# ML estimates for materials that may not exist

We ran ML-r2SCAN with HSE06's shift on non-crystalline SbSeS (atomic ratio Sb:Se:S = 50:30:20) (remark: a learned potential made the glass; this method failed a lab check) and found that its estimated optical gap E_opt from Tauc extrapolation is 0.97 eV.
When As_i in BeGaAsTe [Pmm2] is calculated with ML-HSE06 (remark: further charges may be stable), the (+/0) CTL above the VBM is 0.33 eV.
When Na3MgMoTe4I [P21/c] is calculated with ML-r2SCAN+rVV10, the shear modulus G is 8.0 GPa.
When GaAs0.3125Sb0.6875/AlAs0.25Sb0.75 on InAs(001) is calculated with ML-HSE06 + spin-orbit coupling (remark: this method failed a lab check), the VBO (first layer relative to the second layer) is 0.49 eV.
When ScNb2Bi [Imma] is calculated with ML-r2SCAN, quasi-harmonic to first order, the mean linear thermal expansion coefficient at 300 K from r2SCAN is 9.0 ppm/K.
We ran ML-r2SCAN, over all directions on Sr3ErAsO6 [P1] and found that its CBM effective mass is 1.66 m₀.
When MgBi2Te6Mo2Ir2 [P3221] (temperature: 300) is calculated with ML-r2SCAN+rVV10, the Tr(κ_L)/3 of the isotopically pure material at 300 K (BTE, r2SCAN functional) is 2.66 W m⁻¹ K⁻¹.
When C15H20BrNO3 [P21] is calculated with ML-HSE06, the estimated electronic band gap is 4.87 eV.
We ran ML-RPBE on the (111) surface of Ag2CuGaF6 [P21/c] and found that its RPBE adsorption energy of O is 2.13 eV.
When TeOF2 (013) [Imm2] is calculated with ML-r2SCAN+rVV10, the surface energy γ is 0.34 J m⁻².
When LaZn/silicon(100), with H segregation is calculated with ML-r2SCAN, the γ_int is -0.57 J m⁻².
When AuAl5S8 [F-43m] is calculated with ML-r2SCAN, the static k value is 11.8.